Surrogate-model predictions

{"compound": "zinc-blende GaP", "space_group": "F-43m", "system": "Te on P's site next to interstitial Co", "method": "ML-estimated HSE06", "association energy ((Te_P–Co_i)^× formed from Te_P^• + Co_i′, positive if bound) [eV]": 0.5}
{"compound": "GaAs (gallium arsenide)", "system": "lutetium–oxygen defect pair (Lu_Ga–O_i)", "method": "surrogate HSE06", "association energy (neutral defects, positive if bound) [eV]": 0.34}
{"compound": "α-alumina", "system": "molybdenum–potassium defect pair (Mo_Al–K_i)", "method": "estimated HSE06", "association energy (Fermi energy at mid-gap, positive if bound) [eV]": -0.1}
{"compound": "2H-molybdenum disulfide", "system": "scandium–vacancy defect pair (ScMo–VMo)", "method": "ML-predicted HSE06", "association energy (Fermi energy at the conduction band edge, positive if bound) [eV]": -0.23}
{"compound": "monoclinic hafnium oxide", "space_group": "P2_1/c", "system": "aluminum–copper defect pair (Al_Hf–Cu_i)", "method": "ML-predicted HSE06", "association energy ((Al_Hf–Cu_i)^× formed from Al_Hf′ + Cu_i^•, positive if bound) [eV]": 1.07}
{"compound": "MgO (magnesium oxide)", "system": "sulfur–scandium defect pair (SO–ScMg)", "method": "estimated HSE06", "association energy ((S_O–Sc_Mg)^••• formed from S_O^•• + Sc_Mg^•, positive if bound) [eV]": -0.88}
{"compound": "ZnO (zinc oxide)", "system": "beryllium–calcium defect pair (BeZn–CaZn)", "method": "surrogate HSE06", "association energy ((Be_Zn–Ca_Zn)^• formed from Be_Zn^• + Ca_Zn^×, positive if bound) [eV]": 0.32}
{"compound": "4H-silicon carbide", "system": "indium–nitrogen defect pair (InC–NSi)", "method": "ML-HSE06", "association energy ((In_C–N_Si)^• formed from In_C^× + N_Si^•, positive if bound) [eV]": 2.28}
{"compound": "wurtzite BeO", "space_group": "P63mc", "system": "F on O's site next to S on O's site", "method": "ML-HSE06", "association energy ((F_O–S_O)^•• formed from F_O^• + S_O^•, positive if bound) [eV]": -0.37}
{"compound": "rhombohedral perovskite lanthanum aluminate", "system": "beryllium–tin defect pair (BeAl–SnAl)", "method": "ML-HSE06", "association energy (Fermi energy at the valence band edge, positive if bound) [eV]": -0.2}
{"compound": "rutile germanium dioxide", "system": "gallium–lithium defect pair (Ga_Ge–Li_i)", "method": "ML-HSE06", "association energy ((Ga_Ge–Li_i)^× formed from Ga_Ge′ + Li_i^•, positive if bound) [eV]": 0.53}
{"compound": "Ge (germanium)", "system": "arsenic–tellurium defect pair (AsGe–TeGe)", "method": "estimated HSE06", "association energy ((As_Ge–Te_Ge)^• formed from As_Ge^• + Te_Ge^•• + 2 e⁻, positive if bound) [eV]": 0.29}